# Output of a DFT surrogate for known or invented materials (not calculations)

Crystal; Symmetry; System; Functional; Remark; Result
FeHCuO2; No. 52; C replacing O; ML-DFT-HSE06; further charges may be stable; (0/1−) level relative to the valence band maximum 1.31 eV
Sr2Sc4AlAgSb3Au7; C2/m; (10-1) surface; ML-DFT-r2SCAN; -; surface formation energy 0.90 J/m^2
Sr2AlTaS6; No. 225; -; ML-PBE0; -; static dielectric constant ε0 57.4
glassy As22Sb33Se11Te34; -; -; ML-r2SCAN+rVV10; a learned potential made the glass; formation energy per atom (E_form) 0.02 eV atom⁻¹
Ba2CuInS4; P-4m2; temperature: 300; ML-r2SCAN+rVV10; -; r2SCAN-BTE orientationally averaged lattice thermal conductivity at room temperature in the isotopically pure limit 1.64 W m⁻¹ K⁻¹
glassy N47O6Si47 (ρ = 2.618 g/cm³); -; -; ML-DFT-r2SCAN; a learned potential made the glass; static dielectric constant ε0 8.4
Al8Tc3Pd2Pt5Au2; No. 156; -; ML-DFT-r2SCAN; -; rigidity modulus 69 GPa
Zr3Ti3Mn2O16; No. 2; -; ML-r2SCAN+U; -; estimated band gap 2.12 eV
RbInTe2 (10-14); No. 166; -; ML-r2SCAN+rVV10; -; valence band maximum below the vacuum level 4.60 eV
K2GaAlSe4; No. 15; -; ML-DFT-r2SCAN; -; CBM effective mass 0.37 m_0
Be dissolved in Co (hcp) at 650 K; -; -; ML-DFT-r2SCAN; -; segregation free energy at grain boundaries (ΔF_seg) -0.28 eV
In0.125Ga0.875As0.4375P0.5625/GaAs0.375P0.625 interface, (110) orientation, at the in-plane lattice constant of Ge; -; -; ML-HSE06+SOC; this method failed a lab check; barrier height for holes going from In0.125Ga0.875As0.4375P0.5625 to GaAs0.375P0.625 -0.01 eV
KMg4Te4F; No. 198; -; ML-r2SCAN+rVV10; -; rigidity modulus 11.9 GPa
Ce2SiO6; No. 136; -; ML-DFT-r2SCAN; -; rigidity modulus 72 GPa
Mg3HgS4; No. 164; -; ML-DFT-r2SCAN; without LO-TO splitting; highest-frequency Γ mode without LO–TO splitting 378 1/cm
WC-type ruthenium monoboride; -; -; ML-DFT-r2SCAN; -; orientation-averaged linear expansion coefficient α(300 K) 5.2 ppm/°C